Estimated by a model fitted to DFT

{"formula": "HfO2", "sg": "Pca21", "case": "Na in place of one Hf atom beside a Mn_Hf substitution", "xc": "surrogate HSE06", "remark": "shallow levels aren't counted", "-4/-5 level, VBM-referenced [eV]": 3.77}